Surrogate-model predictions

- rhombohedral ZnTiO<sub>3</sub>(10-14) covered by hexagonal Cr<sub>2</sub>AlC(0001): ML-predicted r2SCAN+rVV10 (remark: this method failed a lab check: work of separation) work of separation 2.4 J/m²
- Fd-3m ZnRh2O4(100) on I4/mmm Ba3In2O6(001): ML-predicted r2SCAN+rVV10 work of separation 1.83 J/m²
- tetragonal TaRu(101) covered by oP<sub>10</sub>-CrB<sub>4</sub>(001): ML-predicted r2SCAN+rVV10 work of separation 5.15 J/m²
- orthorhombic CaAg(010) covered by tetragonal Nb<sub>5</sub>Ge<sub>3</sub>(211): ML-predicted r2SCAN+rVV10 work of separation 1.84 J/m²
- trigonal Ho<sub>2</sub>O<sub>2</sub>Se(01-11) covered by orthorhombic PtGe(001): ML-predicted r2SCAN+rVV10 (remark: this method failed a lab check: work of separation) work of separation 0.99 J/m²
- P4/mbm V3B2(100) on I-43m Li3NbO4(100): ML-predicted r2SCAN+rVV10 (remark: this method failed a lab check: work of separation) work of separation 2.13 J/m²
- cubic Co<sub>2</sub>MnGa(110) covered by oP<sub>10</sub>-CrB<sub>4</sub>(100): ML-predicted r2SCAN+rVV10 work of separation 4.6 J/m²
- I4/mcm Ta2Ni(110) on P4/mmm SrNb4O6(001): ML-predicted r2SCAN+rVV10 work of separation 2.73 J/m²
- Cu(111) bonded to NaF(110) (rock salt structure): ML-predicted r2SCAN+rVV10 (remark: this method failed a lab check: a work of adhesion's change between two substrates) work of separation 0.54 J/m²
- Pm-3m TiRu(110) on P63/mmc Nb2GaC(0001): ML-predicted r2SCAN+rVV10 work of separation 5.16 J/m²
- cubic FeRh(110) covered by orthorhombic Mo<sub>2</sub>C(101): ML-predicted r2SCAN+rVV10 work of separation 4.01 J/m²
- monoclinic CuAl(11-2) covered by face-centered cubic Pd(100): ML-predicted r2SCAN+rVV10 work of separation 4.27 J/m²
- P42/mnm MoO2(100) on Pm-3m LaMg(100): ML-predicted r2SCAN+rVV10 work of separation 2.95 J/m²
- La(001) bonded to MoSi<sub>2</sub>(101) (molybdenum disilicide structure): ML-predicted r2SCAN+rVV10 (remark: this method has passed no lab check, and failed one on pairs that react) work of separation 2.99 J/m²
- tetragonal AgAlSe<sub>2</sub>(110) covered by body-centered cubic Mo(100): ML-predicted r2SCAN+rVV10 (remark: this method failed a lab check: work of separation) work of separation 2.61 J/m²
- rhombohedral MgPdF<sub>6</sub>(01-12) covered by fcc Cu(110): ML-predicted r2SCAN+rVV10 (remark: this method failed a lab check: work of separation) work of separation 2.88 J/m²
- SiO<sub>2</sub>(101) [I-42d] covered by α-GaF<sub>3</sub>(0001): ML-predicted r2SCAN+rVV10 work of separation 1.45 J/m²
- cubic FeNi<sub>3</sub>(111) covered by hexagonal Hf(10-11): ML-predicted r2SCAN+rVV10 work of separation 4.45 J/m²
- P63mc PbI2(0001) on Pm-3m BaSnO3(110): ML-predicted r2SCAN+rVV10 work of separation 0.38 J/m²
- face-centered cubic Rh(111) covered by WC-type ZrTe(10-10): ML-predicted r2SCAN+rVV10 work of separation 1.99 J/m²
- cubic Ge(100) covered by trigonal CaZn<sub>2</sub>P<sub>2</sub>(10-11): ML-predicted r2SCAN+rVV10 work of separation 0.85 J/m²
- M'-type GdTaO<sub>4</sub>(010) covered by monoclinic LaNbO<sub>4</sub>(22-1): ML-predicted r2SCAN+rVV10 work of separation 1.56 J/m²
- Au(111) bonded to Li<sub>3</sub>PO<sub>4</sub>(010) (lithiophosphate structure): ML-predicted r2SCAN+rVV10 (remark: this method failed a lab check: a work of adhesion's change between two substrates) work of separation 0.55 J/m²
- cubic ZnSe(111)B covered by trigonal SnSe<sub>2</sub>(0001): ML-predicted r2SCAN+rVV10 work of separation 0.43 J/m²
- chalcopyrite AgGaTe<sub>2</sub>(110) covered by B2 SmRh(100): ML-predicted r2SCAN+rVV10 (remark: this method failed a lab check: work of separation) work of separation 2.21 J/m²
- trigonal SrGeTeO<sub>6</sub>(11-22) covered by face-centered cubic Pd(111): ML-predicted r2SCAN+rVV10 (remark: this method failed a lab check: work of separation) work of separation 1.2 J/m²
- P6/mmm LaCu2(10-11) on Cmcm TaB(001): ML-predicted r2SCAN+rVV10 work of separation 3.09 J/m²
- cubic ThO<sub>2</sub>(111) covered by hexagonal Ta<sub>4</sub>AlC<sub>3</sub>(0001): ML-predicted r2SCAN+rVV10 (remark: this method failed a lab check: work of separation) work of separation 1.61 J/m²
- cubic ZrO<sub>2</sub>(111) covered by zircon GdVO<sub>4</sub>(100): ML-predicted r2SCAN+rVV10 work of separation 1.21 J/m²
- hexagonal Be(0001) covered by trigonal Ta<sub>2</sub>C(01-11): ML-predicted r2SCAN+rVV10 work of separation 3.38 J/m²
- double perovskite Ca<sub>3</sub>WO<sub>6</sub>(10-1) covered by cubic LaSn<sub>3</sub>(110): ML-predicted r2SCAN+rVV10 (remark: this method failed a lab check: work of separation) work of separation 1.16 J/m²
- Pm-3m ZrRh3(110) on Pm-3m PbTiO3(110): ML-predicted r2SCAN+rVV10 (remark: this method failed a lab check: work of separation) work of separation 2.82 J/m²